Neither calculated nor measured, every value below is a machine-learned model's estimate of what the named method would find. Some random noise has been added.

Modelling a single nitrogen interstitial held at the dopant-decorated vacancy Ga3V in diamond-cubic Ge (Fd-3m) with surrogate HSE06 hybrid DFT, one finds that the interstitial detachment energy (cost of moving the added interstitial far from the cluster, all species neutral) is about 4.6 eV.
With the surrogate HSE06 hybrid DFT functional, the binding energy for neutral pair from neutral constituents (isolated defects minus complex) for Al on the Zn site paired with As on the Ga site (Al(Zn)–As(Ga)) in monoclinic ZnGaInO4 (No. 10, ordered alloy) works out to 0.9 eV.
With surrogate r2SCAN meta-GGA, the interfacial work of separation (both surfaces relaxed, impurity retained by the one that binds it more strongly) for Sn(100) on SnO(001) with 3/4 ML of hydrogen where the two meet (remark: not checked against measurements) is 0.1 J m⁻².
With the surrogate HSE06 hybrid DFT functional, the binding energy (positive if they attract) (between neutral defects) for the phosphorus-molybdenum pair (P_O–Moᵢ) in bixbyite indium sesquioxide (Ia3̄, no. 206) works out to 2.33 eV.
The surrogate HSE06 hybrid DFT data give the interstitial trapping energy (energy before capture minus energy after, neutral charge states throughout) for a single molybdenum interstitial trapped by the As2V cluster in silicon (Si) as 2.52 eV.
The surrogate r2SCAN meta-GGA data give the impurity-modified work of separation for a layer of Rh(111) on a substrate of LaScO3(001) with hydrogen at an areal density of 9.7 nm^-2 sandwiched between them (remark: not checked against measurements) as about 0.8 J m⁻².
In the case of the interface between Cu(001) and TiC(110) containing 0.42 ML of carbon (remark: this method has passed no lab check, and failed one on pairs that react), the work of separation after relaxation from surrogate r²SCAN+rVV10 is about 1.9 J m⁻².
As for a substitutional gallium atom at an interface site in the YC2/Si(110) stack (remark: an idealized interface), the segregation energy (minimum dopant energy over interface sites minus its energy within the semiconductor) with surrogate r2SCAN meta-GGA comes out at about -1.30 eV.
If surrogate r²SCAN+rVV10 is used for the Re(0001)/MgO(110) stack with 2.3e14 atoms/cm² of sulfur between the layers (remark: this method failed a lab check: a work of adhesion's change between two substrates), the resulting relaxed film-substrate work of separation is 0.91 J m⁻².
Note that the surrogate HSE06 hybrid DFT E_b (neutral defects, > 0 is attractive) for a substitutional Al impurity complexed with a substitutional Te impurity in germanium is 1.36 eV.
The binding energy (positive if they attract) (between neutral defects) that surrogate HSE06 hybrid DFT assigns to Ga on Si's site next to S on C's site in 4H-SiC (P63mc) is about 4.0 eV.
Here the association energy (isolated defects minus complex) for neutral pair from neutral constituents for the Cd_Al–Ptᵢ complex in AlN (aluminum nitride) is given by surrogate HSE06 hybrid DFT as 4.7 eV.
[surrogate HSE06 hybrid DFT] The total complex binding energy (summed formation energies of the neutral constituents minus that of the neutral cluster) for a monovacancy with three N substituted in its first shell in diamond-cubic Ge is about 5.3 eV.
At the surrogate HSE06 hybrid DFT level, the E_bind (neutral pair from neutral constituents, energy cost of separating the pair) for the S_O–As_Sn complex in tetragonal tin monoxide is 0.7 eV.
Surrogate r2SCAN meta-GGA | ruthenium at an interstitial site located at the Ge(100)/VRh boundary (remark: an idealized interface) | segregation energy (best interface site versus semiconductor bulk, negative values favour pile-up) | -1.9 eV
